Rough figures, taken from calculations and perturbed at random

[approximate r2SCAN] ZnS [F-43m], Cl_S with a neighbouring V_S with charge +3, zinc-blende (remark: The guest and the vacancy have formal charges of one sign, so they may repel, and be kept together only by the definition): diffusion barrier (in all three dimensions) = 1.41 eV